ML-r²SCAN+rVV10 gives a (001) slab of orthorhombic titanium disilicide (TiSi2) (space group Fddd) a surface energy of 2.30 J/m2.
ML-RPBE predicts that a (010) slab of triclinic Sc3S4 (space group P-1) has a RPBE ΔE_ads(*H) of 0.60 eV.
ML-DFT-r2SCAN gives orthorhombic Sc11Ni21Ba4 (space group Pmm2) an E_form of -0.32 eV atom⁻¹.
ML-r²SCAN+rVV10 gives amorphous Sn17Ge38Te45 (at.%) (remark: a learned potential made the glass) a mass per unit volume of 5.71 g/cm3.